Estimated by a model fitted to DFT

* sapphire (aluminum(III) oxide), (Ga$_{\mathrm{Al}}$–Br$_{\mathrm{O}}$) defect complex: ML-HSE06 hybrid DFT (remark: shallow levels aren't counted) (+/2+) charge transition level below the CBM 7.82 eV
* wurtzite beryllium monoxide in P6$_3$mc, no. 186, (v$_{\mathrm{O}}$–Hf$_{\mathrm{Be}}$) defect complex: ML-predicted HSE06 hybrid DFT (remark: shallow levels aren't counted) (2+/4+) charge transition level below the CBM 7.47 eV
* CuAu-type In$_{0.5}$Ga$_{0.5}$As, (Y$_{\mathrm{Ga}}$–Nb$_{\mathrm{Ga}}$) defect complex, chemically ordered alloy: ML-estimated HSE06 hybrid DFT (remark: shallow levels aren't counted) (0/2+) charge transition level below the CBM 0.29 eV
* aluminium nitride (AlN), (v$_{\mathrm{Al}}$–La$_{\mathrm{Al}}$) defect complex: surrogate HSE06 hybrid DFT (remark: shallow levels aren't counted) (0/+) charge transition level below the CBM 4.45 eV
* magnesium monoxide (MgO), (Mn$_{\mathrm{Mg}}$–Ge$_{\mathrm{Mg}}$) defect complex: ML-estimated HSE06 hybrid DFT (remark: shallow levels aren't counted) (2-/-) charge transition level below the CBM 0.29 eV
* cubic Sc2O3 in Ia-3, As on O's site next to F on O's site: ML-estimated HSE06 hybrid DFT (remark: shallow levels aren't counted) (3+/4+) charge transition level below the CBM 3.9 eV
* m-zirconium(IV) oxide, (Y$_{\mathrm{Zr}}$–Ag$_{\mathrm{Zr}}$) defect complex: ML-HSE06 hybrid DFT (remark: shallow levels aren't counted) (2-/-) charge transition level below the CBM 3.95 eV
* cubic diamond (carbon), (Be$_{\mathrm{i}}$–O$_{\mathrm{C}}$) defect complex: ML-predicted HSE06 hybrid DFT (remark: shallow levels aren't counted) (0/+) charge transition level below the CBM 3.2 eV
* indium monophosphide (InP), (C$_{\mathrm{i}}$–Ga$_{\mathrm{P}}$) defect complex: estimated HSE06 hybrid DFT (remark: shallow levels aren't counted) (-/0) charge transition level below the CBM 0.09 eV
* sinoite (disilicon dinitride oxide), (Ge$_{\mathrm{Si}}$–Fe$_{\mathrm{Si}}$) defect complex: ML-HSE06 hybrid DFT (remark: shallow levels aren't counted) (-/0) charge transition level below the CBM 5.41 eV
* hafnon (hafnium(IV) silicate), (La$_{\mathrm{Hf}}$–C$_{\mathrm{O}}$) defect complex: surrogate HSE06 hybrid DFT (remark: shallow levels aren't counted) (0/+) charge transition level below the CBM 4.06 eV
* monoclinic indium gallium zinc oxide (InGaZnO$_4$) in P2/m, no. 10, (Ti$_{\mathrm{In}}$–Ag$_{\mathrm{Zn}}$) defect complex, chemically ordered alloy: surrogate HSE06 hybrid DFT (remark: shallow levels aren't counted) (+/2+) charge transition level below the CBM 2.94 eV